Estimated by a model fitted to DFT

{"formula": "HfZrO4", "sg": "Pc", "case": "Li atom occupying a Hf site paired with Te at an O site, an ordered alloy", "xc": "ML-predicted HSE06", "remark": "shallow levels aren't counted", "energy of the -1/-3 transition below the conduction band bottom [eV]": 2.72}
{"formula": "4H-SiC", "case": "nearest-neighbour pair of the Cu interstitial and interstitial Be", "xc": "ML-HSE06", "remark": "shallow levels aren't counted", "energy of the +3/+1 transition below the conduction band bottom [eV]": 1.92}
{"formula": "wurtzite AlN", "sg": "P63mc", "case": "tin in place of one aluminum atom beside silicon in place of one aluminum atom", "xc": "ML-predicted HSE06", "remark": "shallow levels aren't counted", "E_C − ε(0/-2) [eV]": 0.18}
{"formula": "β-Ga2O3", "case": "La_Ga-Re_Ga pair", "xc": "ML-estimated HSE06", "remark": "shallow levels aren't counted", "ε(+1/0) measured down from the conduction band edge [eV]": 0.63}
{"formula": "rutile TiO2", "case": "nearest-neighbor pair of copper in place of one titanium atom and carbon on the oxygen site", "xc": "estimated HSE06", "remark": "shallow levels aren't counted", "E_C − ε(+5/+4) [eV]": 2.39}
{"formula": "orthorhombic Si2N2O", "case": "Al_Si substitutional defect immediately neighbouring Fe substituting for Si", "xc": "ML-estimated HSE06", "remark": "shallow levels aren't counted", "distance of the -2/-3 level below the conduction band [eV]": 1.16}
{"formula": "alpha-quartz SiO2", "sg": "P3221", "case": "arsenic replacing an oxygen atom next to lithium substituting for silicon", "xc": "estimated HSE06", "remark": "shallow levels aren't counted", "distance of the -3/-4 level below the conduction band [eV]": 1.06}
{"formula": "m-HfO2", "case": "single Y atom replacing Hf next to substitutional Si on the O site", "xc": "ML-HSE06", "remark": "shallow levels aren't counted", "-2/-3 thermodynamic level below the CBM [eV]": 1.83}
{"formula": "tetragonal SrTiO3", "case": "substitutional P on the O site and Cd on the Sr sublattice side by side", "xc": "ML-estimated HSE06", "remark": "shallow levels aren't counted", "E_C − ε(+5/+3) [eV]": 1.57}
{"formula": "2H-WSe2", "sg": "P63/mmc", "case": "Li_W substitutional defect and interstitial Be on neighbouring sites", "xc": "surrogate HSE06", "remark": "shallow levels aren't counted", "ε(+1/0) measured down from the conduction band edge [eV]": 1.41}
{"formula": "α-GaN", "case": "Cu on Ga's site next to O on N's site", "xc": "ML-estimated HSE06", "remark": "shallow levels aren't counted", "ε(0/-1) measured down from the conduction band edge [eV]": 2}
{"formula": "rock-salt MgO", "case": "C atom at an interstitial site beside an I atom occupying an O site", "xc": "ML-HSE06", "remark": "shallow levels aren't counted", "0/-1 level below the conduction band minimum [eV]": 1.89}